Estimated by a model fitted to DFT

## VTc(110) (Pm-3m) on a PrH2(111) (Fm-3m) substrate
estimated r2SCAN+rVV10 results
work of separation W_sep: 2.5 J/m^2